Values estimated by a neural network for known or invented materials.

ML-r²SCAN and r²SCAN+rVV10 run on Mg6Cd2HgSe6S3 (space group P63mc) finished: static permittivity = 8.6
ML-r²SCANh run on FrNbMoO6 (space group R3) finished: static permittivity = 18.9
ML-DFT (r2SCAN) run on PbSiO3 (space group Pm-3m) finished: static permittivity = 84
ML-r²SCAN+U and HSE06 run on FeMoO4 (space group C2) finished: static permittivity = 17.6
ML-DFT (r2SCAN) run on K2BaO2 (space group Pbcn) finished: static permittivity = 11.3
ML-DFT (r2SCAN) run on CsNaSr2V2O8 (space group P-1) finished: static permittivity = 10.1
ML-r²SCAN and r²SCAN+rVV10 run on Se4H5LiO6 (space group P21) finished: static permittivity = 5.89
ML-hybrid DFT (HSE06) run on BaLa2HfO6 (space group P21/c) finished: static permittivity = 32.0
ML-hybrid DFT (HSE06) run on CH3O7PrS (space group P43) finished: static permittivity = 7.2
ML-HSEsol run on Tl2SrTe2 (space group Fmmm) finished: static permittivity = 22.5
ML-DFT (r2SCAN) run on Cr2SiSe5 (space group P21/m) finished: static permittivity = 10.8
ML-r²SCAN+U, with PBEsol+U's ε∞ run on AcZr6SbO16 (space group P1) finished: static permittivity = 21.8
ML-DFT (r2SCAN) run on Ga2TeSe2 (space group I41md) finished: static permittivity = 8.8
ML-r²SCAN+U and HSE06 run on MgSn2F6 (space group Pm-3m) finished: static permittivity = 39.7
ML-r²SCANh run on Zn5O4S (space group Pm) finished: static permittivity = 8.9
ML-r²SCAN+U, with HSE06's ε∞ run on NiZr(BO3)2 (space group Cc) finished: static permittivity = 10.9
ML-r²SCANh run on Li3AgSn2O6 (space group C2/m) finished: static permittivity = 16.9
ML-PBEsol+U run on Sr5Ti2PdO11 (space group P4/mmm) finished: static permittivity = 71
ML-hybrid DFT (HSE06) run on LaYCuTiO6 (space group P21) finished: static permittivity = 34.3
ML-r²SCAN+U and HSE06 run on Na2Rh2GeO6 (space group C2/m) finished: static permittivity = 8.7
ML-DFT (r2SCAN) run on NaCu2NbS4 (space group R3c) finished: static permittivity = 6.6
ML-DFT (r2SCAN) run on GdSF (space group P4/nmm) finished: static permittivity = 16.6
ML-r²SCAN and r²SCAN+rVV10 run on KLaSiS4 (space group P21) finished: static permittivity = 9.9
ML-r²SCAN+U and HSE06 run on Ce4ZrNi2PdO12 (space group I4mm) finished: static permittivity = 29.8
ML-DFT (r2SCAN) run on IrAsTe (space group P213) finished: static permittivity = 22.2
ML-DFT (r2SCAN) run on La2AgCuO2Se2 (space group P-4m2) finished: static permittivity = 22.1
ML-r²SCAN and HSE06 run on Gd3Y13O24 (space group P1) finished: static permittivity = 12.8
ML-DFT (r2SCAN) run on YAgTe2 (space group P-421m) finished: static permittivity = 18.2
ML-DFT (r2SCAN) run on Bi2AlAuO6 (space group Pmm2) finished: static permittivity = 32.4
ML-DFT (r2SCAN) run on MgAl2ZnN2O2 (space group Pmc21) finished: static permittivity = 8.1
ML-DFT (r2SCAN) run on YGa7O12 (space group P-1) finished: static permittivity = 12.5
ML-r²SCAN and r²SCAN+rVV10 run on AgMgAlSe3 (space group Cm) finished: static permittivity = 7.8